Estimates for ideal, clean interfaces

Compound; Theory; Remark; Ideal work of separation [J/m²]
P21/m PbTi3O7(100) on P21/m HfSe3(001); ML-estimated r2SCAN+rVV10; -; 0.3
tetragonal Ni3P(101)/tetragonal CuInS2(110) interface; ML-estimated r2SCAN+rVV10; this method failed a lab check: work of separation; 1.52
cubic Yb(100)/monoclinic Cu6Sn5(001) interface; ML-estimated r2SCAN+rVV10; -; 2.12
tetragonal Sn(101)/cubic YRh2(111) interface; ML-estimated r2SCAN+rVV10; -; 3.29
cubic TiC(100)/orthorhombic As2O5(100) interface; ML-estimated r2SCAN+rVV10; this method failed a lab check: work of separation; 1.95
hexagonal CdS(0001)B/trigonal Ge2Sb2Te5(0001) interface; ML-estimated r2SCAN+rVV10; -; 0.34
interface between Pt(001) and NbN(001) (rock salt type); ML-estimated r2SCAN+rVV10; this method has passed no lab check, and failed one on pairs that react; 3.69
cubic Ag(111)/cubic Cu3Au(111) interface; ML-estimated r2SCAN+rVV10; -; 2.44
cubic Ca3PN(100)/tetragonal LaOCl(001) interface; ML-estimated r2SCAN+rVV10; -; 0.44
interface between TiN(001) and InTaO4(−111) (wolframite type); ML-estimated r2SCAN+rVV10; this method failed a lab check: a work of adhesion's change between two substrates; 1.51
R3m NiS(11-20) on Im-3m Fe(100); ML-estimated r2SCAN+rVV10; -; 2.91
trigonal HfSe2(0001)/cubic LaN(100) interface; ML-estimated r2SCAN+rVV10; -; 0.74